{"compound": "P-3m1 MgBr2(0001) on Pnnm RuP2(010)", "method": "ML-r²SCAN+rVV10", "interface dipole [eV]": -0.2}
{"compound": "I41/a CaWO4(001) on Cc Cu2SnS3(010)", "method": "ML-r²SCAN+rVV10", "interface dipole [eV]": -0.5}
{"compound": "SiC2N4(111) [Pn-3m] with an indium monosulfide (100) [Pnnm] overlayer", "method": "ML-r²SCAN+rVV10", "interface dipole [eV]": 0.9}
{"compound": "magnesium germanide (111) [Fm-3m] with a germanium dioxide (10-11) [P3_121] overlayer", "method": "ML-r²SCAN+rVV10", "interface dipole [eV]": 2.7}
{"compound": "P4/nmm LiOH(001) on F-43m AlAs(100)", "method": "ML-r²SCAN+rVV10", "interface dipole [eV]": -3.5}
{"compound": "strontium metaniobate (011) [P2_1/c] with a titanium digermanide (111) [Fddd] overlayer", "method": "ML-r²SCAN+rVV10", "interface dipole [eV]": 0.8}
{"compound": "lanthanum oxysulfide (0001) [P-3m1] with a tantalum(110) [Im-3m] overlayer", "method": "ML-r²SCAN+rVV10", "interface dipole [eV]": 2.8}
{"compound": "Cmcm ZrSi2(021) on R-3m CuRhO2(10-14)", "method": "ML-r²SCAN+rVV10", "interface dipole [eV]": 0.1}
{"compound": "P63/mmc Sm(0001) on P42/mnm MgSb2O6(100)", "method": "ML-r²SCAN+rVV10", "interface dipole [eV]": -2.4}
{"compound": "barium stannate (100) [Pm-3m] with a scandium vanadate (101) [I4_1/amd] overlayer", "method": "ML-r²SCAN+rVV10", "interface dipole [eV]": -0.3}
{"compound": "ruthenium diarsenide (010) [Pnnm] with a Ba2PCl(0001) [R-3m] overlayer, lattice match 2", "method": "ML-r²SCAN+rVV10", "interface dipole [eV]": -1.0}
{"compound": "copper indium diselenide (110) [I-42d] with a K2PtS2(011) [Immm] overlayer", "method": "ML-r²SCAN+rVV10", "interface dipole [eV]": -2.1}
{"compound": "molybdenum diselenide (0001) [P6_3/mmc] with a SrSi6N8(100) [Imm2] overlayer", "method": "ML-r²SCAN+rVV10", "interface dipole [eV]": 0.4}
{"compound": "Pnma FeB(001) on P4/nmm AgLaOS(001)", "method": "ML-r²SCAN+rVV10", "interface dipole [eV]": 0.7}
{"compound": "ruthenium disulfide (100) [Pa-3] with a silver aluminate (10-10) [P6_3/mmc] overlayer", "method": "ML-r²SCAN+rVV10", "interface dipole [eV]": -0.1}
{"compound": "Ba2ZnN2(101) [I4/mmm] with an YGa2(0001) [P6/mmm] overlayer", "method": "ML-r²SCAN+rVV10", "interface dipole [eV]": 3.3}